In place of calculations or measurements, all entries below give a machine-learned model's estimate of what the named method would yield. Some random noise has been added.

In ML-estimated HSE06, the binding energy (neutral pair relative to its separate neutral parts, positive if bound) associated with a pair of adjacent defects in SiO2 comprising F occupying one O site and Sc substituting for Si is about 6.51 eV.
When a pair of adjacent defects in Y2O3 (Ia-3) comprising Cl on the O sublattice and C occupying one O site (remark: all defects neutral) is treated with ML-estimated HSE06, the binding energy is about 3.34 eV.
The value we adopt for the ML-estimated HSE06 pair stabilization energy (energy saved by combining two neutral defects into a neutral complex) of W at an interstitial site in the first coordination shell of one Au atom in an interstitial position in zinc-blende GaSb is 0.3 eV.
For the Cl_i defect next to the Sb-on-Si substitution in HfSiO4 (I41/amd) (remark: all defects neutral), the defect-pair binding energy expected from ML-estimated HSE06 is 5.9 eV.
The entry for Al2O3 (R-3c) containing Cu on the Al sublattice and substitutional Re on the Al site as nearest neighbours (remark: all defects neutral) records the ML-estimated HSE06 defect-defect binding energy as 1.7 eV.
This section concerns the Mo_i defect and an interstitial Mo atom side by side in bixbyite In2O3, whose complex binding energy (sum of the two neutral formation energies minus that of the neutral pair) in ML-estimated HSE06 is 1.9 eV.
Density functional theory with ML-estimated HSE06 puts the binding energy (cost of moving the two defects far apart, all species neutral) for Br on the N sublattice next to the C-on-N substitution in wurtzite AlN at 5.24 eV.
Using ML-estimated HSE06, we find that the pair binding energy (neutral charge states, negative if unbound) for a single La atom replacing B as a nearest neighbour of the Pd interstitial in BN (F-43m) is 1.2 eV.
